Calculated results with some random noise added

With approximate HSE, we obtain for B on Si's site next to La on Hf's site in HfSiO4 [I41/amd] (remark: the host may rearrange around B_Si–La_Hf(+1)) an association energy for B_Si[1+] + La_Hf[0] -> (B_Si–La_Hf)[1+] (positive means attraction) of 1.22 eV.
With approximate HSE, we obtain for a pair made of lanthanum at the hafnium position and yttrium at the hafnium position in monoclinic ordered Hf0.5Zr0.5O2 [No. 7] (ordered alloy) an association energy for La_Hf[0] + Y_Hf[0] -> (La_Hf–Y_Hf)[0] (positive means attraction) of 1.05 eV.